{"compound": "TiCu2Al contact on diamond(111)", "method": "ML-r²SCAN with HSE06 band edges", "remark": "this method failed a lab check", "electron barrier [eV]": 4.1}
{"compound": "trigonal CsB4O6", "space_group": "No. 147", "method": "ML-r²SCAN", "energy of formation [eV per atom]": -2.5}
{"compound": "triclinic La4In4SbSe10Br", "space_group": "No. 1", "method": "ML-r²SCAN", "shear modulus [GPa]": 21}
{"compound": "YIn3 contact on 3C-SiC(001)", "method": "ML-r²SCAN with HSE06 band edges", "remark": "this method failed a lab check", "electron barrier [eV]": 0.4}
{"compound": "ZnSeTe (Te fraction 0.25)/InAlAs (In fraction 0.5) heterostructure on a (001) Si0.875Sn0.125 substrate", "method": "ML-HSE06 + SOC", "remark": "this method failed a lab check", "hole barrier from the first layer into the second [eV]": -0.3}
{"compound": "amorphous BCN:H (34 at.% B, 31 at.% C, 31 at.% N and 4 at.% H, density 2.965 g/cm³)", "method": "ML-r²SCAN", "remark": "a learned potential made the glass", "static dielectric constant": 9}
{"compound": "amorphous Ge42S49Te9", "method": "ML-r²SCAN with HSE06's shift", "remark": "a learned potential made the glass; this method failed a lab check", "estimated Tauc gap [eV]": 1.2}
{"compound": "monoclinic ScVO4", "space_group": "No. 13", "system": "vanadium vacancy (Vac_V)", "method": "ML-r²SCAN with HSE06 band edges", "remark": "further charges may be stable", "transition level above valence band (0/-1) [eV]": 1.6}
{"compound": "hexagonal YTa3O6 (10-10)", "space_group": "No. 193", "method": "ML-r²SCAN", "ionization potential [eV]": 3.5}
{"compound": "rhombohedral La9Cu5B2SeS18", "space_group": "No. 160", "method": "ML-r²SCAN", "bulk modulus [GPa]": 66}
{"compound": "monoclinic Ba6Hf3O10(O2)2", "space_group": "No. 12", "method": "ML-r²SCAN+rVV10", "estimated band gap [eV]": 3.4}
{"compound": "orthorhombic Bi2Se3", "space_group": "No. 62", "system": "sulfur atom occupying a bismuth lattice site (S_Bi)", "method": "ML-HSE", "remark": "further charges may be stable", "transition level above valence band (+1/0) [eV]": 0.9}
{"compound": "cubic Ca6SnO8", "space_group": "No. 225", "system": "neutral oxygen vacancy (V_O), μ_O at the O-rich limit", "method": "ML-r²SCAN", "defect formation energy [eV]": 5.3}
{"compound": "tetragonal CaMg2Ir2", "space_group": "No. 139", "method": "ML-r²SCAN", "shear modulus [GPa]": 34}
{"compound": "CsCd2AgTeAs16", "space_group": "P4/mmm", "method": "ML-r²SCAN+rVV10", "static permittivity": 13}
{"compound": "largely disordered Sc3Cu/amorphous ZrO2", "method": "ML-r²SCAN", "remark": "a learned potential made the glass; this method failed a lab check", "effective work function [eV]": 3.5}